Values estimated by a neural network for materials that may not exist (not calculations):

## ScGaS$_{2}$ in P3m1, point defect Vac$_{Ga}$ (q = 0), gallium chemical potential at its upper limit
ML-r²SCAN results
formation energy: 0.11 eV

## YAsO4 in P21/c
ML-r²SCAN results
E$_{form}$: -2.57 eV/atom

## Ta$_{7}$Zr$_{2}$N$_{6}$ in P$\bar{3}$m1, (10$\bar{1}$3) face
ML-r²SCAN results
γ$_{surf}$: 2.30 J m⁻²

## FeSb on amorphous HfSiO4 with 2 O/nm² between them
ML-r²SCAN results
remark: a learned potential made the glass; this method failed a lab check
eWF: 5.02 eV